Estimates for ideal, clean interfaces

[ML-r2SCAN+rVV10] rhombohedral NiS (112̄0)/hexagonal Ti₂AlN (0001) stack: interface separation energy = 4.2 J m-2
[ML-r2SCAN+rVV10] Pm-3m BaMoO3(100) on R-3m CaCN2(01-12) (remark: this method failed a lab check: work of separation): interface separation energy = 1.23 J m-2
[ML-r2SCAN+rVV10] orthorhombic ScAlO₃ (001)/hexagonal CdSe (101̄0) stack: interface separation energy = 0.54 J m-2
[ML-r2SCAN+rVV10] Pb (001) on a MoB (110) substrate (remark: this method has passed no lab check, and failed one on pairs that react): work of interfacial separation per unit area = 1.63 J m-2